Surrogate-model predictions

Calculations on Os(0001) deposited on ZrO2(210) (polar orthorhombic hafnia type) with surrogate r2SCAN+rVV10 (remark: this method failed a lab check: a work of adhesion's change between two substrates) yield a work of separation of 1.93 J/m². With surrogate r2SCAN+rVV10, we obtain for the orthorhombic IrSi(011)/α-Th(100) interface a work of separation of 3.66 J/m². With surrogate r2SCAN+rVV10, we obtain for the WC-type ZrTe(10-11)/MAX-phase Zr2InN(0001) interface a work of separation of 2.82 J/m². With surrogate r2SCAN+rVV10, we obtain for the hexagonal Re(0001)/1T-PtTe2(0001) interface a work of separation of 1.83 J/m².